A fitted model's guesses for known or invented materials (not simulated directly)

ML-r2SCAN+rVV10 with HSE06 band edges run on hexagonal LaGa2(10-12)/monoclinic Al2O3(100) (remark: this method failed a lab check) finished: electron barrier = 1.29 eV
ML-r2SCAN+rVV10 with HSE06 band edges run on fcc Al(100)/tetragonal BaSe3(100) (remark: this method failed a lab check) finished: electron barrier = 1.01 eV
ML-r2SCAN+rVV10 with HSE06 band edges run on Fm-3m Pt(100) on P63/mmc InSe(0001) (remark: this method failed a lab check) finished: electron barrier = 0.24 eV
ML-r2SCAN+rVV10 with HSE06 band edges run on fcc Th(100)/spinel ZnCr2O4(111) (remark: this method failed a lab check) finished: electron barrier = 1.53 eV